Surrogate-model predictions

crystal  space group  system  method  result
4H-SiC  P63mc  N_Si-Ti_Si complex  estimated HSE06  binding energy when E_F lies at the conduction band's bottom 0.56 eV
monoclinic HfO2  P21/c  nearest-neighbor pair of a vacant Hf site and substitutional N on the O sublattice  ML-HSE06  binding energy (positive if they attract) (between neutral defects) 4.17 eV
silicon  -  In in place of one Si atom next to a Be interstitial  surrogate HSE06  fixed-charge binding energy for In_Si(-1) + Be_i(0) → In_Si–Be_i(-1) 0.27 eV